Machine-learning estimates, not calculations

Formula  Method  Remark  Work of separation [J/m²]
NbIr3(110) [Pm-3m] covered by ScAl3(110) [Pm-3m]  ML-r2SCAN+rVV10  -  6.28
RbTbS2(0001) [R-3m] covered by Ca4As2O(101) [I4/mmm]  ML-r2SCAN+rVV10  -  0.45
Ag5SbS4(110) [Cmc21] covered by RbLaS2(0001) [R-3m]  ML-r2SCAN+rVV10  -  0.31
Fm-3m Ni(100) on P42/n Hf3Ge(100)  ML-r2SCAN+rVV10  -  4.27
Re(0001) [P63/mmc] covered by Ti3AlC2(0001) [P63/mmc]  ML-r2SCAN+rVV10  -  5.16
CuInTe2(001) [I-42d] covered by FePt(001) [P4/mmm]  ML-r2SCAN+rVV10  this method failed a lab check: work of separation  2.15
SrSnO3(101) [Pnma] covered by InGaAs2(001) [P-4m2] [zincblende (100)]  ML-r2SCAN+rVV10  -  1.37
BP(100) [F-43m] covered by PrOI(001) [P4/nmm]  ML-r2SCAN+rVV10  -  0.19
As2Se3(010) [P21/c] covered by ThP(100) [Fm-3m]  ML-r2SCAN+rVV10  this method failed a lab check: work of separation  0.8
CuBr(110) [F-43m] covered by SrRuO3(010) [Pnma]  ML-r2SCAN+rVV10  this method failed a lab check: work of separation  0.87
MnPt(101) [P4/mmm] covered by Sr2Ru3O10(100) [C2/m]  ML-r2SCAN+rVV10  -  2.2
WC(10-10) [P-6m2] covered by HgIn(01-12) [R-3m]  ML-r2SCAN+rVV10  -  1.69
Re(0001)/Ni2Si(101) interface  ML-r2SCAN+rVV10  this method has passed no lab check, and failed one on pairs that react  4.61
Pm-3m BaMoO3(100) on Fm-3m Al(110)  ML-r2SCAN+rVV10  -  1.88
Pm-3m TbZn(100) on R-3m Bi(01-12)  ML-r2SCAN+rVV10  -  2.05
Ra(110) [Im-3m] covered by V3S(110) [I-42m]  ML-r2SCAN+rVV10  -  1.4
Fm-3m Co2FeAl(100) on Imm2 Cu2GeTe3(010)  ML-r2SCAN+rVV10  -  2.19
RbIO3(11-20) [R3m] covered by NbN(10-12) [P-6m2]  ML-r2SCAN+rVV10  this method failed a lab check: work of separation  4.61
I41/a BaMoO4(001) on I-4 ZnIn2Se4(100)  ML-r2SCAN+rVV10  -  0.24
Fd-3m LuRh2(111) on Fm-3m ZrB12(111)  ML-r2SCAN+rVV10  -  5.89
Cr2AlC(0001) [P63/mmc] covered by Ta3B2(110) [P4/mbm]  ML-r2SCAN+rVV10  -  5.33
LaSn3(100) [Pm-3m] covered by Hf3Si2(110) [P4/mbm]  ML-r2SCAN+rVV10  -  2.96
Sr(111)/NaTaO3(120) interface  ML-r2SCAN+rVV10  this method failed a lab check: a work of adhesion's change between two substrates  1.14
Mg(10-10) [P63/mmc] covered by YMg(111) [Pm-3m]  ML-r2SCAN+rVV10  -  1.72